{"formula": "Sc6Rh2Ga", "sg": "Immm", "xc": "ML-r²SCAN", "estimated band gap [eV]": 0.00}
{"formula": "scandium ruthenium silicide Sc₃RuSi₃", "sg": "P2₁/c", "xc": "ML-r²SCAN", "estimated band gap [eV]": 0.00}
{"formula": "non-crystalline Bi₀.₅₅N₀.₄₅ (mass density 2.042 g cm⁻³)", "xc": "ML-r²SCAN", "remark": "a learned potential made the glass", "static dielectric constant": 24.8}
{"formula": "AgCuCdSiS₄", "sg": "I4̄", "case": "Cl_S, in the growth environment that most promotes this defect", "xc": "ML-r²SCAN with HSE06 band edges", "remark": "further charges may be stable", "formation energy with Fermi level in mid gap [eV]": 0.91}
{"formula": "lanthanum zinc nickel oxide La₂ZnNiO₆", "sg": "Pc", "xc": "ML-r²SCAN", "remark": "without LO-TO splitting", "highest zone-center phonon frequency [cm-1]": 635}
{"formula": "paralstonite Ba₀.₅Ca₀.₅CO₃", "xc": "ML-DD-r²SCANH with spin-orbit coupling", "estimated band gap [eV]": 8.51}
{"formula": "Sr₂Ge₇O₁₆(110) slab", "sg": "P4̄b2", "xc": "ML-r²SCAN", "surface energy [J/m2]": 1.23}
{"formula": "a-SiO₂/a-HfO₂ interface with B–Lu oxide interlayer (cation ratio 75:25)", "xc": "ML-r²SCAN", "remark": "a learned potential made the glass; this method failed a lab check; the HfO2 is largely crystalline", "threshold shift [V]": -0.185}
{"formula": "amorphous Cu86P14 oxide", "xc": "ML-r²SCAN+rVV10", "remark": "a learned potential made the glass", "Young's modulus [GPa]": 68}
{"formula": "P6/mmm TaB2(0001) on Pbca ZnSb(010)", "xc": "ML-r²SCAN+rVV10", "remark": "this method failed a lab check", "work of separation [J/m²]": 2.73}
{"formula": "silver chromium neptunium sulfide AgCrNpS₄", "sg": "Imma", "xc": "ML-r²SCAN", "electronic permittivity by r2SCAN": 8.6}
{"formula": "LaAgSn intermetallic", "sg": "P6₃mc", "xc": "ML-r²SCAN", "formation energy [eV/atom]": -0.74}